Throughout this document, values are a machine-learned model's estimates of what the named functional would produce, not calculations or measurements. Some random noise has been added.

Within ML-r2SCAN, the solute segregation energy (energy with the dopant at its preferred interface site less that with it in the semiconductor) for an interface between Yb3Ge5 and Si(111) containing one Fe atom in an interstitial position (remark: an idealized interface) comes to -0.61 eV.
According to ML-HSE06, the neutral complex binding energy for the Mo vacancy in monolayer MoSe2 after capturing the Mn adatom equals 5.2 eV.
Method: ML-HSE06; property: pairwise binding energy; structure: the nearest-neighbour configuration of the Li_i defect and an interstitial Li atom in zinc-blende ZnS (remark: all defects neutral); value: 0.66 eV.
For the full dissociation energy (cost of separating the cluster into a vacancy and individual dopants, all neutral) of a monovacancy with one B and two Al substituted in its first shell in Si (Fd-3m), ML-HSE06 yields about 3.0 eV.
For the W(110)-on-ZrN(001) (rock salt structure) interface carrying F at a coverage of 1/3 ML (remark: not checked against measurements), ML-r2SCAN gives the impurity-modified work of separation as 0.50 J/m².
We report the ML-r2SCAN+rVV10 interfacial work of separation (both surfaces relaxed, impurity retained by the one that binds it more strongly) for Cu(111) deposited over 1.4e15 H atoms per square centimetre on rock salt-type CaO(001) (remark: this method failed a lab check: a work of adhesion's change between two substrates) as 1.15 J/m2.
We consider Pd(001)/TaN-ended tungsten carbide-type TaN(10-11) with 11.1 Cr atoms per square nanometre between film and substrate (remark: not checked against measurements), for which the ML-r2SCAN interfacial work of separation (both surfaces relaxed, impurity retained by the one that binds it more strongly) is about 3.6 J/m².
The table lists the ML-r2SCAN relaxed adhesion energy (work per area to split the interface, minimized over which surface keeps the impurity) for Mo(110) in contact with Ni2Si(100) (Co2Si structure) across an interface containing S impurities at 3.9e14 cm⁻² (remark: not checked against measurements) as 1.4 J/m2.
In the ML-HSE06 description of the defect in Si made by adding Ru at an interstitial site to a vacancy decorated with one N on adjacent substitutional sites, the incremental binding energy (separate cluster and interstitial minus the combined complex, all neutral) is 3.6 eV.
[ML-r2SCAN+rVV10] The relaxed film-substrate work of separation for the Au(111)/Ni2Si(210) (Co2Si structure) junction incorporating 3.2e14 F atoms per square centimetre (remark: this method has passed no lab check, and failed one on pairs that react) is 1.7 J/m2.
The segregation energy (dopant energy at the best interface site minus that inside the semiconductor) for one Bi atom in place of a host Si atom at the plane of contact between amorphous Zr0.6Tm0.4O1.54N0.17 and Si(001) (remark: an idealized interface; a learned potential made the glass), according to ML-r2SCAN, is -0.9 eV.
The binding energy (drop in energy from two distant neutral defects to one neutral pair) for the nearest-neighbour pair of the Mg-on-Hf substitution and the N interstitial in hafnon, HfSiO4, according to ML-HSE06, is 2.4 eV.
For the pair dissociation energy (energy needed to split the neutral pair into isolated neutral defects) for an extra Cr atom between lattice sites directly beside a single Al interstitial in germanium, the ML-HSE06 value is about 1.0 eV.
Q: What is the ML-r2SCAN interfacial segregation energy for the Zn_i defect at an interface site in the Sc5Si3/Si(111) stack (remark: an idealized interface)? A: about -1.65 eV.
